Estimated by a model fitted to DFT

monoclinic HfO2 (P21/c), interstitial Co atom and an interstitial N atom side by side by estimated HSE06 (remark: shallow levels aren't counted) -> transition level above valence band (+4/+3) 1.45 eV